# Predictions of a model fitted to DFT for known or invented materials (not first-principles results)

Compound & Symmetry & Case & Method & κ$_L$ (isotopically pure) [W m-1 K-1] \\
\hline
MnNbTaO$_6$ & Cm & T = 300 K & ML-r²SCAN+U & 3.4 \\
KNp$_4$AlCr$_7$O$_{24}$ & Cm & T = 300 K & ML-r²SCAN+U & 6.9 \\